{"compound": "silver bismuth oxide (Ag4Bi2O5)", "space_group": "Pnna", "system": "T = 300 K", "method": "ML-r2SCAN", "median phonon MFP for thermal transport [nm]": 7.1}